Source of all values: a machine-learned model estimating the named method's output, not calculations or measurements. Some random noise has been added.

Q: What is the ML-DFT-r2SCAN dopant segregation energy (positive if the dopant prefers the semiconductor interior to every interface site) for the Zn-on-Si substitution in the interfacial region of La/Si(110) (remark: an idealized interface)? A: about -1.9 eV.
ML-DFT-r2SCAN | the Na_i defect located at the SiGe(100)/V₃Si (A15) boundary (remark: an idealized interface) | dopant segregation energy (positive if the dopant prefers the semiconductor interior to every interface site) | about -0.78 eV
The ML-DFT-HSE06 data give the binding energy (positive if they attract) (between neutral defects) for Mo on Ti's site next to interstitial B in rutile TiO2 (P42/mnm) as 2.19 eV.
[ML-DFT-r2SCAN] The relaxed separation energy per unit area for Ca(111) on Ti-terminated 211 MAX-structured Ti₂AlC(0001) with 1.86 ML of S where the two meet (remark: not checked against measurements) is 2.8 J m-2.
Going by ML-DFT-HSE06, the Eb (neutral pair from neutral constituents, positive if bound) for W at an interstitial site neighboring Ca at the Si position in zinc-blende SiGe (ordered mixed crystal) should be 1.8 eV.
Density functional theory with ML-DFT-r2SCAN puts the bulk-to-interface segregation energy for Al at an interstitial site at the buried interface of a-Y₂O₃-covered SiGe(100) (remark: an idealized interface; a learned potential made the glass) at -3.51 eV.
In the ML-DFT-HSE06 description of the defect in diamond-cubic Ge (Fd-3m) made by adding Zn at an interstitial site to a monovacancy with one C substituted in its first shell, the interstitial trapping energy (energy before capture minus energy after, neutral charge states throughout) is 5.33 eV.
Evaluating the association energy for neutral defects (> 0 is attractive) for Ta on Ge's site next to interstitial Al in zinc-blende SiGe (F-43m, an ordered alloy) with ML-DFT-HSE06 gives 1.9 eV.
In the case of the a-Lu₂O₃/Ge(100) interface with an extra Zn atom between lattice sites (remark: an idealized interface; a learned potential made the glass), the segregation energy (best interface site versus semiconductor bulk, negative values favour pile-up) from ML-DFT-r2SCAN is -1.9 eV.
For reference, the ML-DFT-HSE06 binding energy (neutral pair from neutral constituents, positive if bound) for the carbon–fluorine complex (CSe–FSe) in 2H-tungsten diselenide is about 0.75 eV.
The ML-DFT-r2SCAN functional places the relaxed work of separation for the Ir(111)/Sr-terminated orthorhombic perovskite-structured SrHfO₃(010) junction incorporating 0.80 ML of O (remark: not checked against measurements) at 1.0 J m-2.
